# Approximate values from a learned model for possibly hypothetical materials

ML-r²SCAN run on Ni₆AuZn₅ in P2/m finished: interband ε2 (0.75 eV) = 32.8
ML-r²SCAN run on Hf2NiPdCu2Al2 in P-4m2 finished: interband ε2 (0.75 eV) = 28.1
ML-r²SCAN run on La₄RhAl₁₂ in Im3̄m finished: interband ε2 (0.75 eV) = 47.4
ML-r²SCAN run on Ba₃Hf₄Ti₂Ru₉ in P4/mmm finished: interband ε2 (0.75 eV) = 29.8
ML-r²SCAN run on Sr5In5Pb in P-6m2 finished: interband ε2 (0.75 eV) = 27.9
ML-r²SCAN run on In4Ga5AgMo9 in Pmmn finished: interband ε2 (0.75 eV) = 38.8
ML-r2SCAN+rVV10 run on NiTiTe₄ in C2/m finished: interband ε2 (0.75 eV) = 27.7
ML-r²SCAN run on Ta₆Zn₅Ga₄Ag₄ in P3̄ finished: interband ε2 (0.75 eV) = 44.3
ML-r²SCAN run on SrIrO₃ in P6₃/mmc finished: interband ε2 (0.75 eV) = 1.91
ML-r²SCAN run on LaPdGe₂Si in I4mm finished: interband ε2 (0.75 eV) = 38.4
ML-r²SCAN run on LaCaPt₄ in F4̄3m finished: interband ε2 (0.75 eV) = 37.4
ML-r²SCAN run on YScCuIn in F4̄3m finished: interband ε2 (0.75 eV) = 31.5